Estimated by a model fitted to DFT

compound	theory	remark	work of interfacial separation [J m-2]
tetragonal WSi₂ (001)/tetragonal CoPt (100) interface	surrogate r²SCAN+rVV10	-	4.57
cubic InSb (110)/tetragonal AgGaSe₂ (101) interface	surrogate r²SCAN+rVV10	-	0.59
tetragonal TaAs (001)/orthorhombic HfSi (001) interface	surrogate r²SCAN+rVV10	-	4.07
rock-salt GdSb (100)/hexagonal Zn (0001) interface	surrogate r²SCAN+rVV10	-	1.22
cubic YN (100)/tetragonal Zr₃GeO₈ (001) interface	surrogate r²SCAN+rVV10	-	1.63
P6/mmm BaAg5(11-21) on I4/mcm Ta5Ge3(101)	surrogate r²SCAN+rVV10	-	2.62
cubic TaN (100)/cubic Fe₄N (100) interface	surrogate r²SCAN+rVV10	-	3.15
hexagonal Ru (10-10)/β′-TaRu (110) interface	surrogate r²SCAN+rVV10	-	5.81
cubic TiNiSn (100)/PbFCl-type CaHBr (001) interface	surrogate r²SCAN+rVV10	-	0.37
cubic RbF (100)/cubic CdTe (110) interface	surrogate r²SCAN+rVV10	-	0.26
tetragonal TlInTe₂ (110)/cubic SrF₂ (110) interface	surrogate r²SCAN+rVV10	-	0.38
cubic Ag₂O (110)/orthorhombic Ba₂ZnSb₂ (010) interface	surrogate r²SCAN+rVV10	-	1.67
P6/mmm ThNi2(10-11) on Fm-3m Cu(110)	surrogate r²SCAN+rVV10	-	3.05
P-3m1 Zr5Te6(10-11) on F-43m InP(110)	surrogate r²SCAN+rVV10	this method failed a lab check: work of separation	0.81
fcc Cu (111)/rhombohedral InF₃ (01-12) interface	surrogate r²SCAN+rVV10	this method failed a lab check: work of separation	0.89
fcc Au (110)/hexagonal NbAu₂ (11-20) interface	surrogate r²SCAN+rVV10	-	2.87
fcc Rh (110)/cubic SrS (100) interface	surrogate r²SCAN+rVV10	this method failed a lab check: work of separation	1.46
orthorhombic Ti₆Ge₅ (110)/cubic ScPt (110) interface	surrogate r²SCAN+rVV10	-	2.59
orthorhombic SrSn (010)/cubic YPd₃ (111) interface	surrogate r²SCAN+rVV10	-	1.62
tetragonal SrNb₄O₆ (001)/cubic GaAs (100) interface	surrogate r²SCAN+rVV10	this method failed a lab check: work of separation	1.42
P6222 NbGe2(10-10) on Ia-3 AgSbF6(110)	surrogate r²SCAN+rVV10	this method failed a lab check: work of separation	2.12
fluorite ThO₂ (110)/mullite-type Bi₂Al₄O₉ (010) interface	surrogate r²SCAN+rVV10	-	0.9
rhombohedral KPrO₂ (0001)/tetragonal SnO (001) interface	surrogate r²SCAN+rVV10	-	0.23
hexagonal Sc₅Si₃ (0001)/trigonal HfSe₂ (0001) interface	surrogate r²SCAN+rVV10	this method failed a lab check: work of separation	1.53
bcc W (100)/stannite Cu₂CdSnTe₄ (001) interface	surrogate r²SCAN+rVV10	this method failed a lab check: work of separation	2.73
1T'-MoTe₂ (001)/hexagonal CaAgP (10-10) interface	surrogate r²SCAN+rVV10	this method failed a lab check: work of separation	0.75
monoclinic Nb₂Se₃ (10-1)/tetragonal W₅Si₃ (101) interface	surrogate r²SCAN+rVV10	-	1.62
P63/mmc V2AlC(0001) on P4/mbm Hf3Si2(100)	surrogate r²SCAN+rVV10	-	4.16
P63/mmc Zr(0001) on Pnma GdScO3(110)	surrogate r²SCAN+rVV10	this method failed a lab check: work of separation	2.43
orthorhombic CsPbBr₃ (010)/tetragonal PbTiO₃ (100) interface	surrogate r²SCAN+rVV10	-	0.91
hexagonal Re (0001)/tetragonal YB₄ (100) interface	surrogate r²SCAN+rVV10	-	2.97
Fm-3m PbSe(100) on Cm B4C(010)	surrogate r²SCAN+rVV10	-	2.09